Estimates for ideal, clean interfaces

P6_3/mmc tungsten disulfide (0001) on P6_3/mmc silver cobalt oxide (0001)
functional: ML-r2SCAN+rVV10
work of separation: 0.95 J/m²

Pm-3m TbHg(111) on Pm-3m HoHg(110)
functional: ML-r2SCAN+rVV10
work of separation: 2.2 J/m²

I4/mcm cobalt distannide (100) on Pbcn ditungsten carbide (010)
functional: ML-r2SCAN+rVV10
work of separation: 2.82 J/m²

Re(0001) on WB(112) (α-MoB structure)
functional: ML-r2SCAN+rVV10
remark: this method has passed no lab check, and failed one on pairs that react
work of separation: 4.99 J/m²